At the ML-r²SCAN level, Hf21Cr2Si4B2 in I-4m2 shows a reflectance (dip in reflectance) of 48.0 %.
At the ML-r²SCAN level, Pd3Pt6Ag in P-3m1 shows a reflectance (dip in reflectance) of 65.9 %.
At the ML-r²SCAN level, Rh2BaGa in P4/mmm shows a reflectance (dip in reflectance) of 42.6 %.
At the ML-r²SCAN level, Sc5VN5 in C2/m shows a reflectance (dip in reflectance) of 22.6 %.
According to ML-r²SCAN, ScNiZn5 in P4/mmm has a reflectance (dip in reflectance) of 47.2 %.
At the ML-r²SCAN level, Y6Rh5Ge in Immm shows a reflectance (dip in reflectance) of 34.7 %.
At the ML-r²SCAN level, Ni3Cu2Sn8 in Cmmm shows a reflectance (dip in reflectance) of 59.9 %.
According to ML-r2SCAN+U, Ti2ZnAlC6 in P-1 has a reflectance (dip in reflectance) of 28.9 %.
At the ML-r²SCAN level, In2RbAlAu4 in P4/mmm shows a reflectance (dip in reflectance) of 64.6 %.
According to ML-r2SCAN+rVV10, Ba2AgSb4PdRh3 in P-4m2 has a reflectance (dip in reflectance) of 28.0 %.
According to ML-r²SCAN, Sc3Co5 in Cmmm has a reflectance (dip in reflectance) of 50.3 %.
According to ML-r²SCAN, HfPtIn5 in P4/mmm has a reflectance (dip in reflectance) of 55.1 %.